# ML estimates (not calculations)

monoclinic magnesium zinc telluride MgZn₂Te₃ (space group Cc, #9), H in an interstitial position (Hᵢ) by an ML model of the study of a defect (r2SCAN+rVV10, against HSE06's band edges) (remark: further charges may be stable) => defect formation energy at mid-gap under the most favorable growth conditions 1.86 eV